Surrogate-model predictions

estimated r2SCAN+rVV10 gives fcc Cu(111) on a cubic Nb3Sn(100) substrate a work of separation of 3.14 J/m².

estimated r2SCAN+rVV10 gives Fm-3m ZrC(100) on Fd-3m TiW(111) [bcc (111)] a work of separation of 3.23 J/m².

estimated r2SCAN+rVV10 gives hexagonal MoP(0001) on a MoSi2-type OsAl2(101) substrate (remark: this method failed a lab check: work of separation) a work of separation of 4.35 J/m².

estimated r2SCAN+rVV10 predicts that Im-3m W(110) on P21/m ZrS3(001) (remark: this method failed a lab check: work of separation) has a work of separation of 2.34 J/m².